Task: estimate the ML-r2SCAN+rVV10 result for orthorhombic InBa2SbS5 (No. 36).
Answer: longitudinal wave speed cL 4.04 km/s

Task: estimate the ML-DFT-r2SCAN result for CaMg2BiN (P4/mmm).
Answer: longitudinal wave speed cL 5.24 km/s

Q: What does ML-DFT-r2SCAN give for Ba2Mg3Si4 (C2/m)?
A: The longitudinal wave speed cL is 5.51 km/s.

Q: What does ML-r2SCAN+rVV10 give for rhombohedral Zr3CeSe4S4 (No. 148)?
A: The longitudinal wave speed cL is 3.59 km/s.

Task: estimate the ML-DFT-r2SCAN result for Ca5Ga2In (I4/mcm).
Answer: longitudinal wave speed cL 4.33 km/s

Q: What does ML-DFT-r2SCAN give for tetragonal Zr2AlP3 (zirconium aluminum phosphide) (No. 115)?
A: The longitudinal wave speed cL is 6.93 km/s.

Task: estimate the ML-DFT-r2SCAN result for SnCr2Si2C (P4/mmm).
Answer: longitudinal wave speed cL 6.83 km/s

Task: estimate the ML-DFT-r2SCAN result for tetragonal intermetallic Sc4Fe3In (No. 125).
Answer: longitudinal wave speed cL 4.66 km/s

Q: What does ML-r2SCAN+U give for tetragonal PaMnSi2O8 (No. 119)?
A: The longitudinal wave speed cL is 7.04 km/s.

Q: What does ML-DFT-r2SCAN give for orthorhombic intermetallic HoAuTa (No. 62)?
A: The longitudinal wave speed cL is 3.64 km/s.

Q: What does ML-DFT-r2SCAN give for monoclinic Cu2Ba2As2Te2O13 (No. 15)?
A: The longitudinal wave speed cL is 4.10 km/s.

Q: What does ML-DFT-r2SCAN give for trigonal Sc3Mn3SnGe3Rh7 (No. 156)?
A: The longitudinal wave speed cL is 5.38 km/s.

Task: estimate the ML-DFT-r2SCAN result for tetragonal AlPtScO6 (aluminum platinum scandium oxide) (No. 135).
Answer: longitudinal wave speed cL 7.16 km/s

Q: What does ML-DFT-r2SCAN give for rhombohedral intermetallic ZrSc2InFe8 (No. 160)?
A: The longitudinal wave speed cL is 5.50 km/s.

Task: estimate the ML-r2SCAN+rVV10 result for Tl2In6S9 (R-3).
Answer: longitudinal wave speed cL 3.64 km/s

Task: estimate the ML-DFT-r2SCAN result for tetragonal intermetallic TiTa3Mo4 (No. 123).
Answer: longitudinal wave speed cL 4.85 km/s

Task: estimate the ML-DFT-r2SCAN result for hexagonal Zr5V7W4O19 (zirconium vanadium tungsten oxide) (No. 186).
Answer: longitudinal wave speed cL 6.57 km/s

Task: estimate the ML-DFT-r2SCAN result for orthorhombic intermetallic TaCoRuAl (No. 47).
Answer: longitudinal wave speed cL 5.76 km/s

Q: What does ML-DFT-r2SCAN give for Ba5In2Ge7 (C2/m)?
A: The longitudinal wave speed cL is 3.61 km/s.

Task: estimate the ML-DFT-r2SCAN result for tetragonal intermetallic LaTi2Co3 (No. 123).
Answer: longitudinal wave speed cL 5.22 km/s

Task: estimate the ML-DFT-r2SCAN result for BiTeO4 (Cmcm).
Answer: longitudinal wave speed cL 4.42 km/s

Task: estimate the ML-DFT-r2SCAN result for orthorhombic SbNi4 (No. 55).
Answer: longitudinal wave speed cL 5.18 km/s

Q: What does ML-DFT-r2SCAN give for Dy4Sn2RuPt3 (P63/mmc)?
A: The longitudinal wave speed cL is 3.76 km/s.

Q: What does ML-DFT-r2SCAN give for tetragonal YTiRuSi2 (yttrium titanium ruthenium silicide) (No. 119)?
A: The longitudinal wave speed cL is 6.31 km/s.

Task: estimate the ML-DFT-r2SCAN result for CaSO4 (I-4).
Answer: longitudinal wave speed cL 4.23 km/s

Q: What does ML-DFT-r2SCAN give for rhombohedral Mn3Si2Ge6Ir9W12 (No. 160)?
A: The longitudinal wave speed cL is 5.05 km/s.

Q: What does ML-r2SCAN+rVV10 give for NaEuS2 (R3m)?
A: The longitudinal wave speed cL is 4.16 km/s.

Task: estimate the ML-DFT-r2SCAN result for Rh4Ga3Cu2 (C2/m).
Answer: longitudinal wave speed cL 5.30 km/s

Q: What does ML-r2SCAN+rVV10 give for rhombohedral CrSnSe2 (chromium tin selenide) (No. 166)?
A: The longitudinal wave speed cL is 3.86 km/s.

Task: estimate the ML-r2SCAN+rVV10 result for orthorhombic H36Ru2C18N11O12 (No. 23).
Answer: longitudinal wave speed cL 4.16 km/s

Task: estimate the ML-DFT-r2SCAN result for tetragonal Ni3Y6LaB13O33 (No. 127).
Answer: longitudinal wave speed cL 8.30 km/s

Task: estimate the ML-DFT-r2SCAN result for monoclinic Zn2Si2AgPb2F17 (No. 9).
Answer: longitudinal wave speed cL 3.74 km/s